crystal	symmetry	method	remark	result
Al3Rh4Ca	No. 123	ML-r2SCAN meta-GGA	-	450 nm reflectance 49.0 %
TcCr8	No. 155	ML-r2SCAN meta-GGA	-	average volume per atom 13.0 A^3/atom
Rh2La6Si	No. 12	ML-r2SCAN meta-GGA	-	550 nm reflectance 54.8 %
Y2BiSbPt6Rh	No. 156	ML-r2SCAN meta-GGA	-	Debye temp. 231 K
WMnEr3Li6Ba2O16	No. 2	ML-r2SCAN+U	4f levels left out	estimated smallest direct gap 1.29 eV
Mg4La2Zr	No. 139	ML-r2SCAN meta-GGA	-	elastic stiffness constant C33 70 GPa
BiAgOS	No. 1	ML-r2SCAN meta-GGA	-	electron-polaron binding energy E_b 45 meV
Be14Ti9Mg7N6	No. 216	ML-r2SCAN meta-GGA	-	T_lum (film thickness 10 nm) 27.5 %
La4As3O4	No. 38	ML-r2SCAN meta-GGA	-	DOS(E_F) 0.074 per eV per atom
MnLaBaSe4	No. 2	ML-r2SCAN meta-GGA	-	universal anisotropy index A^U 1.13
Y2SrNiO6	C2/m	ML-r2SCAN+U	-	electron-polaron binding energy E_b 195 meV
Al2Cu4Mg3	No. 12	ML-r2SCAN meta-GGA	-	imaginary part of the dielectric constant at a wavelength of 633 nm 22.0